* Pnma Ca3SiO(100) on P4/nmm LaOBr(001): ML-r2SCAN+rVV10 with HSE06 band edges valence offset (film less substrate) 4.84 eV
* pyrite-type PtAs2(100) on a cubic Cu3NbS4(110) substrate: ML-r2SCAN+rVV10 with HSE06 band edges valence offset (film less substrate) 0.66 eV
* rhombohedral Bi2Se3(0001) on a tetragonal GeO2(100) substrate: ML-r2SCAN+rVV10 with HSE06 band edges valence offset (film less substrate) 3.45 eV
* hexagonal MoSe2(0001) on a chalcopyrite AgGaTe2(110) substrate: ML-r2SCAN+rVV10 with HSE06 band edges valence offset (film less substrate) -0.12 eV